Surrogate-model predictions

Q: What does ML-r2SCAN+rVV10 give for Fm-3m Ag(100) on Im-3m W(100)?
A: The work of separation is 2.9 J/m^2.